Cu (111) on top of SnO$_2$ (110) | ML-r²SCAN+rVV10 | equilibrium interface separation d$_{eq}$: 1.57 Å
Ni$_3$O$_6$Y$_2$ (Pc, #7) | ML-DFT (r2SCAN) | ferromagnetic stabilization energy relative to the lowest competing magnetic order: -96 meV per magnetic atom
B$_2$C$_3$N$_6$ (R$\bar{3}$c, #167) | ML-hybrid DFT (HSE06) | predicted smallest direct gap: 4.73 eV
Cl$_5$KNaTl (C2/c, #15) | ML-r²SCAN + SOC | spin-splitting parameter α of the conduction band: 0.0000 eV Å
BaBi$_3$Fe$_3$O$_{12}$Ti (Fmm2, #42) | ML-r²SCAN+U and HSE06 | hydrostatic d coefficient magnitude: 28.56 pC/N
Al$_{15}$Er$_4$Ir (R$\bar{3}$m, #166) | ML-DFT (r2SCAN) | real part ε$_1$ of the complex permittivity for 633 nm light: -0.3
Mn3NbSn2C2 (P3m1) | ML-DFT (r2SCAN) | ε″(633 nm): 21.9
La$_3$Pd$_3$Zn (Cmcm, #63) | ML-DFT (r2SCAN) | R(550 nm): 52.9 %
ZnSe0.125Te0.875/Al0.4375Ga0.5625As0.8125P0.1875 on In0.125Ga0.875Sb(110) | ML-HSE06 + SOC | predicted band gap of Al$_{0.4375}$Ga$_{0.5625}$As$_{0.8125}$P$_{0.1875}$: 0.432 eV
MgO$_4$Sc (Imma, #74) | ML-r²SCAN+U and HSE06 | IR intensity of the most intense mode: 842 km/mol
Al$_2$Cd$_3$Zr$_4$ (C2/m, #12) | ML-DFT (r2SCAN) | ε″(633 nm): 20.6
Mg3As2O8 (Cmce) | ML-r²SCAN + SOC | conduction-electron spin splitting: 0.0 meV
As$_2$K$_2$MnO$_6$ (C2/m, #12), at 300 K | ML-r²SCAN+U | κ$_{lat}$ (c axis): 1.16 W m⁻¹ K⁻¹
Co$_3$I$_8$Zn (P$\bar{1}$, #2) | ML-r²SCAN+rVV10 | hole mass parallel to the c-axis: 3.1 m₀
Ag$_2$BaSe$_4$Sn (I222, #23) | ML-DFT (r2SCAN) | predicted band-gap deformation potential dE_g/d ln V: 2.27 eV
Cu$_3$Pd$_2$Sr$_{20}$ (Pm$\bar{3}$m, #221) | ML-DFT (r2SCAN) | cohesive energy: 2.30 eV atom⁻¹
RaGaSiCl (P3m1) | ML-DFT (r2SCAN) | DOS effective mass m$_d$* of the conduction band: 0.68 m₀
Ba$_4$Bi$_2$Ca$_5$Sb$_4$Se$_2$Te$_4$ (P$\bar{1}$, #2) | ML-r²SCAN shifted to the HSE06 gap + SOC | absorption coefficient at 589 nm from direct transitions: 23.4 per μm
Al$_6$La$_5$Y (Cmmm, #65) | ML-DFT (r2SCAN) | v$_m$: 2.80 km/s
Cu$_3$Hf$_2$Ni (P4mm, #99) | ML-DFT (r2SCAN) | spontaneous magnetization: 0.032 T
Ir$_7$La$_2$Mg$_8$Ni$_3$ (P6/mmm, #191) | ML-DFT (r2SCAN) | spontaneous magnetization: 0.024 T
Au$_{24}$I$_2$RhTe$_4$Zn$_9$ (P3, #143) | ML-DFT (r2SCAN) | elastic stiffness constant C$_{44}$: 13.2 GPa
U4Nb2GeB12Ru2 (Pbam) | ML-DFT (r2SCAN) | worst-axis ρ$_{0λ}$: 45.0 ×10⁻¹⁶ Ω m²
Fr2TeS3 (Pban) | ML-DD-r²SCANH with spin-orbit coupling | E$_g$^dir − E$_g$ (DD-r2SCANH): 0.041 eV